A fitted model's guesses for real and hypothetical materials.

crystal & symmetry & theory & P-wave velocity V_P [km/s] \\
\hline
Nd3SbO3 & C2/m, monoclinic & ML-r2SCAN & 4.7 \\
LaVGe3 & P63/mmc, hexagonal & ML-r2SCAN & 5.2 \\
La2Mg2Ti3B2Sb2 & I4/mmm, tetragonal & ML-r2SCAN & 5.3 \\
Ba5Re3O15Br & P63cm, hexagonal & ML-r2SCAN & 3.7 \\